Machine-learning estimates, not calculations

* zinc-blende GaAs in F-43m, La on Ga's site next to interstitial Cl: estimated HSE06 pair binding energy at total charge -1 0.37 eV
* diamond, O_C-Na_i complex: ML-predicted HSE06 binding energy when E_F lies at the conduction band's bottom 5.1 eV
* 4H-SiC, complex of a carbon atom occupying a silicon site and titanium in place of one carbon atom: surrogate HSE06 binding energy with pair and constituents neutral 1.77 eV
* polar orthorhombic HfO2, Ca on Hf's site next to Ta on Hf's site: ML-predicted HSE06 complex binding energy for total charge -5 -0.67 eV
* hexagonal BN, nearest-neighbour pair of Ti substituting for B and In on the B sublattice: ML-predicted HSE06 binding energy (positive if they attract) (In_B(0) + Ti_B(+1) → In_B–Ti_B(+1)) 0.42 eV
* alpha-Al2O3 in R-3c, scandium atom occupying an aluminum site paired with an extra, interstitial chromium atom: ML-HSE06 binding energy of the neutral pair 0.62 eV
* wurtzite GaN, nearest-neighbor pair of a hydrogen atom at an interstitial site and tellurium at a nitrogen site: ML-predicted HSE06 fixed-charge binding energy for Te_N(+1) + H_i(-1) → Te_N–H_i(0) 1.02 eV
* quartz (SiO2) in P3221, 1NN complex of the Sr_Si substitutional defect with N substituting for O: estimated HSE06 defect-pair binding energy for N_O(+1) + Sr_Si(0) → N_O–Sr_Si(+1) 3.75 eV
* β-Ga2O3, Ga monovacancy next to the Mo_Ga substitutional defect: ML-predicted HSE06 complex binding energy, Mo_Ga(+2) + v_Ga(0) → Mo_Ga–v_Ga(+2) 1.69 eV
* rutile SnO2 in P42/mnm, N on O's site next to Sr on Sn's site: ML-predicted HSE06 binding energy of the pair in charge state -2 -0.12 eV
* Hf0.5Zr0.5O2 in hafnia's polar orthorhombic form, with Hf and Zr in alternate (001) planes, nearest-neighbor pair of strontium in place of one hafnium atom and silicon substituting for zirconium: ML-estimated HSE06 binding energy, neutral complex from neutral partners 1.54 eV
* zinc-blende InP in F-43m, Nb substituting for In paired with interstitial Cu: ML-HSE06 reaction energy gain for Nb_In(0) + Cu_i(+1) → Nb_In–Cu_i(+1) 0.34 eV
* c-Si, Cr atom at an interstitial site beside an As atom occupying a Si site: ML-predicted HSE06 binding energy at E_F = the conduction band's bottom 0.16 eV
* diamond-cubic Ge in Fd-3m, one Li atom in an interstitial position next to the H interstitial: ML-predicted HSE06 neutral complex dissociation energy 1.44 eV
* rock-salt MgO, complex of Sn replacing a Mg atom and an Y_Mg substitution: surrogate HSE06 binding energy for E_F pinned at the valence band's top -0.86 eV
* bixbyite In2O3, nearest-neighbor pair of a carbon atom at an interstitial site and a Mo_In substitution: surrogate HSE06 binding energy (positive if they attract) (Fermi level at mid-gap) -2.12 eV
* cubic Sc2O3, As_O-Br_O complex: ML-predicted HSE06 neutral complex dissociation energy 3.21 eV
* litharge-type SnO, Ti-on-Sn substitution next to one N atom in place of a host O atom: estimated HSE06 equilibrium binding energy at mid-gap -0.02 eV
* β-Si3N4, O_N substitution beside aluminum substituting for silicon: estimated HSE06 binding energy (positive if they attract) (Fermi level at the conduction band's bottom) -1.57 eV
* rutile GeO2 in P42/mnm, complex of Sc replacing a Ge atom and a V_O vacancy: ML-predicted HSE06 binding energy (attraction positive) for Sc_Ge(-1) + v_O(+2) → Sc_Ge–v_O(+1) 1.13 eV
* hexagonal lanthanum(III) oxide in P-3m1, #164, complex formed by a Hf-for-La substitution and a vanadium interstitial defect: ML-predicted DFT-HSE06 binding energy (positive if bound) for Hf_La (q = +1) + vanadium_i (q = +1) → (Hf_La-vanadium_i) (q = +2) 0.48 eV
* wurtzite AlN in P63mc, nearest-neighbour configuration of Sc substituting for Al and the Mn_Al substitutional defect: ML-HSE06 complex binding energy with E_F at mid-gap 0.07 eV
* crystalline InGaZnO4, with Ga and Zn ordered in rows, Nb_In-Sn_Zn complex: ML-HSE06 association energy for Nb_In(+2) + Sn_Zn(+1) → Nb_In–Sn_Zn(+3) -0.57 eV
* zinc-blende GaP in F-43m, complex of an aluminum atom occupying a gallium site and germanium on the gallium site: ML-HSE06 charge-neutral pair binding energy 0.01 eV